These calculated values have been blurred a little, so none is exact

Calculations on C on O's site next to Nb on Hf's site in monoclinic HfO2 [P21/c] with approximate HSE (remark: C_O–Nb_Hf(+7) may not be converged; C_O–Nb_Hf(+5) may not be converged) yield a transition level above valence band (+7/+5) of 2.11 eV.
Calculations on a silicon–yttrium defect pair (Si_Zr–Y_Zr) in baddeleyite (ZrO₂) with approximate HSE (remark: some electrons of Si_Zr–Y_Zr(-3) may be the host's own) yield a transition level above valence band (-1/-3) of 5.24 eV.
Calculations on an indium–sodium defect pair (In_Sn–Na_Sn) in α-SnO with approximate HSE yield a transition level above valence band (0/-2) of 0.42 eV.
Calculations on a tellurium–carbon defect pair (Te_Si–Cᵢ) in diamond cubic Si [No. 227] with approximate HSE (remark: the host may rearrange around Te_Si–C_i(+1); the host may rearrange around Te_Si–C_i(0)) yield a transition level above valence band (+1/0) of 0.51 eV.
Calculations on F on O's site next to a vacancy of Si in ZrSiO4 [I41/amd] with approximate HSE (remark: F_O–v_Si(+1) can rearrange into a lower defect; the host may rearrange around F_O–v_Si(+1); F_O–v_Si can rearrange into a lower defect) yield a transition level above valence band (+1/0) of 1.54 eV.
Calculations on Mg on Si's site next to interstitial Na in α-quartz SiO2 [P3221] with approximate HSE (remark: the host may rearrange around Mg_Si–Na_i(+2); the host may rearrange around Mg_Si–Na_i(+1)) yield a transition level above valence band (+2/+1) of 0.6 eV.
With approximate HSE, we obtain for a tellurium-for-phosphorus substitution (Te_P) in zinc-blende GaP [No. 216] (remark: the host may rearrange around Te_P(-1); at or just beyond a band edge in HSE06) a transition level above valence band (+1/-1) of 2.65 eV.
With approximate HSE, we obtain for Fe on Ga's site next to Sc on Ga's site in wurtzite GaN [P63mc] a transition level above valence band (+1/0) of 0.25 eV.
Calculations on an iron-for-titanium substitution (Fe_Ti) in antiferrodistortive TiSrO₃ with approximate HSE (remark: sensitive to the host's soft mode; the perfect host can distort, which the reference lacks) yield a transition level above valence band (+1/-1) of 0.67 eV.
Calculations on N on O's site next to Y on Ge's site in α-quartz GeO2 [P3121] with approximate HSE (remark: N_O–Y_Ge can rearrange into a lower defect; the host may rearrange around N_O–Y_Ge(+1)) yield a transition level above valence band (+1/0) of 3.05 eV.
With approximate HSE, we obtain for interstitial H next to interstitial O in HfZrO4 [Pc] (an ordered alloy) a transition level above valence band (+2/+1) of 0.09 eV.
Calculations on Si on La's site next to interstitial O in hexagonal La2O3 [P-3m1] with approximate HSE yield a transition level above valence band (+3/+2) of 0.32 eV.
Calculations on a zinc–vacancy defect pair (Zn_Al–Va_N) in wurtzite AlN with approximate HSE yield a transition level above valence band (+2/+1) of 1.73 eV.
With approximate HSE, we obtain for a carbon–hafnium defect pair (C_O–Hf_Al) in α-Al₂O₃ [No. 167] (remark: C_O–Hf_Al(+4) may not be converged; the host may rearrange around C_O–Hf_Al(+4)) a transition level above valence band (+4/+3) of 1.83 eV.
With approximate HSE, we obtain for a calcium–nitrogen defect pair (Ca_Y–N_O) in cubic Y₂O₃ (remark: the host may rearrange around Ca_Y–N_O(+5); Ca_Y–N_O(+5) may not be converged) a transition level above valence band (+5/+3) of 0.35 eV.